Estimates from a network trained on simulations for known or invented materials (not first-principles results):

Within ML-r2SCAN, CaCuAu₃ (I4mm) is found to have a hydrostatic bulk modulus of 91 GPa.
Ba2MnZn2Sb2O2 (I4/mmm) was studied in ML-r2SCAN, where its hydrostatic bulk modulus equals 59 GPa.
Within ML-r2SCAN, Zr2Sc5In5 (P-1) is found to have a hydrostatic bulk modulus of 76 GPa.
Zn₃InPd₃Rh (I4/mmm) was studied in ML-r2SCAN, where its hydrostatic bulk modulus equals 159 GPa.
Within ML-r2SCAN+rVV10, InV₂Te₄ (P-3m1) is found to have a hydrostatic bulk modulus of 28 GPa.
CaSiN₂ (calcium silicon nitride) (I-42d) was studied in ML-r2SCAN, where its hydrostatic bulk modulus equals 148 GPa.
Within ML-r2SCAN, SrPtAlGe (Cmcm) is found to have a hydrostatic bulk modulus of 77 GPa.
Within ML-r2SCAN, BiRhAgGa (P4/nmm) is found to have a hydrostatic bulk modulus of 81 GPa.